Estimated by a model fitted to DFT

- Re(0001) on WC-ended W2C(110) (ζ-Fe2N structure): ML-estimated r2SCAN+rVV10 (remark: this method has passed no lab check, and failed one on pairs that react) work of separation 5 J/m²
- Fd-3m Ti2C(100) on a P4/mmm FePt(001) substrate: ML-estimated r2SCAN+rVV10 work of separation 4.06 J/m²
- Fm-3m YN(100) on Fm-3m BaO(100): ML-estimated r2SCAN+rVV10 work of separation 0.58 J/m²
- I4/mcm Mo5Si3(101) on a C2/m SrBi2O4(100) substrate: ML-estimated r2SCAN+rVV10 (remark: this method failed a lab check: work of separation) work of separation 1.11 J/m²
- P21/m PbTi3O7(001) on a P63mc ZnS(0001)A substrate: ML-estimated r2SCAN+rVV10 work of separation 1.01 J/m²
- CuZn(110) on TaN-ended Ta2N(10−11) (ε-Fe2N structure): ML-estimated r2SCAN+rVV10 (remark: this method has passed no lab check, and failed one on pairs that react) work of separation 2.5 J/m²
- P6422 TaSi2(0001) on Im-3m V(100): ML-estimated r2SCAN+rVV10 work of separation 4.62 J/m²
- P4/mbm Mo3B2(100) on Pm-3m TiRu(100): ML-estimated r2SCAN+rVV10 work of separation 5.92 J/m²
- Fm-3m ScB12(100) on Pnma Cr3C(011): ML-estimated r2SCAN+rVV10 work of separation 5.3 J/m²
- P4/mmm FePd(001) on a Fm-3m Al(111) substrate: ML-estimated r2SCAN+rVV10 work of separation 3.66 J/m²
- P63/mmc AuSn(0001) on a P63/mmc Mg(10-11) substrate: ML-estimated r2SCAN+rVV10 work of separation 2.36 J/m²
- Pm-3m LaZn(111) on a Pbcn W2C(010) substrate: ML-estimated r2SCAN+rVV10 work of separation 3.56 J/m²
- P21/c MoO2(10-1) on I41/amd ScPO4(110): ML-estimated r2SCAN+rVV10 (remark: this method failed a lab check: work of separation) work of separation 0.87 J/m²
- F-43m Li2AgSb(110) on a P-4m2 HgCdTe2(112) [zincblende (110)] substrate: ML-estimated r2SCAN+rVV10 work of separation 1.05 J/m²
- Pm-3m VIr3(100) on a Pnma YScO3(100) substrate: ML-estimated r2SCAN+rVV10 (remark: this method failed a lab check: work of separation) work of separation 2.47 J/m²
- P4/mbm YB4(110) on Fm-3m NaBr(100): ML-estimated r2SCAN+rVV10 (remark: this method failed a lab check: work of separation) work of separation 0.84 J/m²
- Fm-3m Ac(111) on a P-3m1 SiTe2(0001) substrate: ML-estimated r2SCAN+rVV10 work of separation 1.95 J/m²
- P6/mmm ZrB2(10-11) on Fmmm Rb2P3(001): ML-estimated r2SCAN+rVV10 (remark: this method failed a lab check: work of separation) work of separation 0.49 J/m²
- Pm-3m CuAu3(100) on Fddd Ag2SO4(111): ML-estimated r2SCAN+rVV10 (remark: this method failed a lab check: work of separation) work of separation 1.34 J/m²
- Im-3m Cs(110) on a Fm-3m NbN(100) substrate: ML-estimated r2SCAN+rVV10 work of separation 0.54 J/m²